Ag1 La1 Y3 (Cmcm) by ML-r2SCAN meta-GGA => intraband plasma frequency 2.1 eV
LaAg2Te2 (Cmcm), neutral Te vacancy, Te-rich by ML-r²SCAN+rVV10 => ΔEf 2.5 eV
Co2 O7 Sr1 V1 (C2) by ML-r²SCAN+U => electron effective mass 5 m_e
Al1 Au2 La2 (Immm) by ML-r2SCAN meta-GGA => rigidity modulus 21 GPa